Estimated by a model fitted to DFT

estimated HSE06 predicts that F_O-C_i in baddeleyite-type hafnium oxide has a binding energy (positive if they attract) (F_O(+1) + C_i(-3) → F_O–C_i(-2)) of 1.55 eV.
ML-predicted HSE06 predicts that Be_In-Hf_In in bixbyite indium oxide (Ia-3) has a binding energy (positive if they attract) (Be_In(0) + Hf_In(+1) → Be_In–Hf_In(+1)) of 0.2 eV.
surrogate HSE06 gives Zr_Al-Mn_i in alpha-alumina a binding energy (positive if they attract) (Zr_Al(+1) + Mn_i(0) → Zr_Al–Mn_i(+1)) of 0.84 eV.
ML-estimated HSE06 predicts that In_Ti-F_i in anatase titanium dioxide has a binding energy (positive if they attract) (In_Ti(0) + F_i(+1) → In_Ti–F_i(+1)) of 0.53 eV.
surrogate HSE06 gives an interstitial Li atom adjacent to an interstitial vanadium atom in monoclinic zirconia a binding energy (positive if they attract) (between neutral defects) of 0.81 eV.
ML-estimated HSE06 predicts that interstitial C next to interstitial Co in rutile SnO2 (P42/mnm) has a binding energy (positive if they attract) (C_i(+2) + Co_i(+2) → C_i–Co_i(+4)) of -1.17 eV.
ML-predicted HSE06 gives As on Si's site next to Ge on Si's site in beta-Si3N4 (P63/m) a binding energy (positive if they attract) (As_Si(-1) + Ge_Si(-2) → As_Si–Ge_Si(-3)) of -0.51 eV.
estimated HSE06 predicts that Ga_C-O_C in 4H-silicon carbide has a binding energy (positive if they attract) (Ga_C(-1) + O_C(+1) → Ga_C–O_C(0)) of 1.14 eV.
ML-estimated HSE06 gives C_O-Va_Zn in zincite (zinc oxide) a binding energy (positive if they attract) (C_O(0) + v_Zn(0) → C_O–v_Zn(0)) of 3.59 eV.
estimated HSE06 gives As on Ge's site next to interstitial Be in rutile GeO2 (P42/mnm) a binding energy (positive if they attract) (between neutral defects) of 2.19 eV.